# Surrogate-model predictions for known or invented materials (not first-principles results)

We ran ML-HSE06 on Si–Ti–Y–O–N glass (22.6 at.% Si, 9.5 at.% Ti, 3.2 at.% Y, 56.3 at.% O and 8.4 at.% N) (remark: a learned potential made the glass) and found that its estimated bandgap energy with band tails included is 3.62 eV.